Machine-learning estimates, not calculations

Task: estimate the surrogate r²SCAN+rVV10 result for the ZrSiS(001) (P4/nmm)/GaN(100) (F-43m) interface (remark: this method failed a lab check: work of separation).
Answer: work of separation 1.42 J/m²

Task: estimate the surrogate r²SCAN+rVV10 result for the Pd(110) (Fm-3m)/Na4OI2(001) (I4/mmm) interface (remark: this method failed a lab check: work of separation).
Answer: work of separation 0.87 J/m²

Task: estimate the surrogate r²SCAN+rVV10 result for P63/mmc La(0001) on I4/mcm RbN3(001) (remark: this method failed a lab check: work of separation).
Answer: work of separation 0.92 J/m²

Task: estimate the surrogate r²SCAN+rVV10 result for Fm-3m ZrC(100) on R32 Ni3Se2(10-11).
Answer: work of separation 1.57 J/m²

Task: estimate the surrogate r²SCAN+rVV10 result for La(001) on OsB2(110) (ruthenium diboride structure) (remark: this method has passed no lab check, and failed one on pairs that react).
Answer: work of separation 2.9 J/m²

Task: estimate the surrogate r²SCAN+rVV10 result for Pm-3m CoGa(110) on Fd-3m Si(100) (remark: this method failed a lab check: work of separation).
Answer: work of separation 2.93 J/m²

Q: What does surrogate r²SCAN+rVV10 give for the BaNiF6(10-10) (R-3m)/ZrO2(100) (Pca2_1) interface?
A: The work of separation is 0.66 J/m².

Q: What does surrogate r²SCAN+rVV10 give for Pm-3m Cu3Au(111) on Fm-3m Mg2Si(111) (remark: this method failed a lab check: work of separation)?
A: The work of separation is 1.55 J/m².

Task: estimate the surrogate r²SCAN+rVV10 result for the TaSe3(001) (P2_1/m)/Rb2O(110) (Fm-3m) interface (remark: this method failed a lab check: work of separation).
Answer: work of separation 1.06 J/m²

Task: estimate the surrogate r²SCAN+rVV10 result for the Ni3P(100) (I-4)/ErSb(100) (Fm-3m) interface.
Answer: work of separation 2.37 J/m²

Q: What does surrogate r²SCAN+rVV10 give for the HfRu(100) (Pm-3m)/Cu2ZnSiTe4(001) (I-42m) interface (remark: this method failed a lab check: work of separation)?
A: The work of separation is 2.39 J/m².

Task: estimate the surrogate r²SCAN+rVV10 result for a film of Ca(001) on C-terminated Ti3AlC(111) (antiperovskite structure) (remark: this method has passed no lab check, and failed one on pairs that react).
Answer: work of separation 2.32 J/m²

Q: What does surrogate r²SCAN+rVV10 give for the ScSi(010) (Cmcm)/CuAl(001) (C2/m) interface?
A: The work of separation is 2.66 J/m².

Q: What does surrogate r²SCAN+rVV10 give for Pnma Ir3Si4(100) on P43212 Y2Ge2O7(100) (remark: this method failed a lab check: work of separation)?
A: The work of separation is 1.94 J/m².

Task: estimate the surrogate r²SCAN+rVV10 result for the Nb5Si3(100) (I4/mcm)/TiW(100) (Fd-3m) [bcc (100)] interface.
Answer: work of separation 4.09 J/m²

Task: estimate the surrogate r²SCAN+rVV10 result for the Hf(10-10) (P6_3/mmc)/Mg(10-10) (P6_3/mmc) interface.
Answer: work of separation 2.74 J/m²

Q: What does surrogate r²SCAN+rVV10 give for P-3m1 SiTe2(0001) on Fm-3m Au(111)?
A: The work of separation is 1.04 J/m².

Task: estimate the surrogate r²SCAN+rVV10 result for Pnma Cr3C2(100) on Pm-3m PbTiO3(110) (remark: this method failed a lab check: work of separation).
Answer: work of separation 2.69 J/m²

Q: What does surrogate r²SCAN+rVV10 give for the PrMg(100) (Pm-3m)/PbI2(0001) (P6_3mc) [4H polytype] interface (remark: this method failed a lab check: work of separation)?
A: The work of separation is 1.13 J/m².

Q: What does surrogate r²SCAN+rVV10 give for the In(101) (I4/mmm)/RhSi(111) (P2_13) interface?
A: The work of separation is 2.53 J/m².

Task: estimate the surrogate r²SCAN+rVV10 result for the W(111) (Im-3m)/GaSe(0001) (P-6m2) interface (remark: this method failed a lab check: work of separation).
Answer: work of separation 1.39 J/m²

Task: estimate the surrogate r²SCAN+rVV10 result for the Li2ZrF6(10-10) (P-31m)/Ca2Si(001) (Pnma) interface.
Answer: work of separation 0.51 J/m²

Task: estimate the surrogate r²SCAN+rVV10 result for the BeTe(110) (F-43m)/RuGa2(111) (Fddd) interface.
Answer: work of separation 0.82 J/m²

Q: What does surrogate r²SCAN+rVV10 give for Fm-3m LaSe(100) on P3121 BaZnO2(01-12) (remark: this method failed a lab check: work of separation)?
A: The work of separation is 1.39 J/m².